Formula  Space group  Theory  Effective mass of electrons [m_e]
RbNaLaBiTe₈  P1̄  ML-r2SCAN+rVV10  0.39
K₅Bi₄SbS₁₀  R3̄m  ML-r2SCAN+rVV10  0.34
AgSnSeF  P4/nmm  ML-r2SCAN meta-GGA  0.31
LaY₂GaO₆  Pna2₁  ML-r2SCAN meta-GGA  0.57
K₅H₃Te₅O₁₄  C2/m  ML-r2SCAN meta-GGA  1.28
NaB(OH)₄ (sodium tetrahydroxoborate)  P2₁2₁2₁  ML-r2SCAN meta-GGA  0.54
Sr₂Mg₄FeCu₃SeO₉  P1̄  ML-HSE06 hybrid DFT  1.84
RbBaVF6  P-4c2  ML-r2SCAN+U  37
Hf(CN₂)₂ (hafnium carbodiimide)  Pbcn  ML-r2SCAN meta-GGA  1.12
TlAlVF6  C2  ML-r2SCAN+U  1.95
Cs2Sc4Ag2GeBiO12  P-1  ML-r2SCAN+rVV10  4.4
C₁₄H₁₂F₂N₂O₃  P1̄  ML-r2SCAN+rVV10  8.2
Cs₄ThO₆  R3̄c  ML-r2SCAN meta-GGA  7.9
ZnGa₂(SeO₃)₄  P1̄  ML-r2SCAN meta-GGA  2.20
Sr₂MgMoO₆ (strontium magnesium molybdenum oxide)  C2/m  ML-r2SCAN meta-GGA  1.35
TiVO₃  R3̄  ML-r2SCAN+rVV10  4.9
Gd2Ti16Zn9Cu3O47  Fm-3m  ML-r2SCAN meta-GGA  4.1
CaMoF₆  C2/m  ML-r2SCAN+U  12.5
K₃LaPtO₄  C2/c  ML-r2SCAN meta-GGA  2.69
Sr₄Hf₃TiO₁₂  C2  ML-r2SCAN meta-GGA  1.50
CsLaHgS3  Cmcm  ML-r2SCAN+rVV10  0.39
Fr₂NaCrF₆  P3̄m1  ML-r2SCAN+U  14.3
C₄H₈N₁₀O₆  P1̄  ML-r2SCAN+rVV10  10.4
Na4SnGeBr2Cl6  Cm  ML-r2SCAN+rVV10  0.67